## cubic spinel CuIn5S8
ML-DFT-r2SCAN results
predicted dE_g/d ln V: -5.54 eV

## GdNiSb (space group F-43m)
ML-DFT-r2SCAN results
predicted dE_g/d ln V: -0.22 eV